# ML estimates for known or invented materials (not simulated directly)

According to ML-r²SCAN, La3Ni2InAl3 (space group P-62m) has an imaginary part of the relative permittivity at 633 nm of 26.9.
At the ML-r²SCAN level, orthorhombic Y2CoPd3Si4 (space group Fmmm) shows an imaginary part of the relative permittivity at 633 nm of 13.3.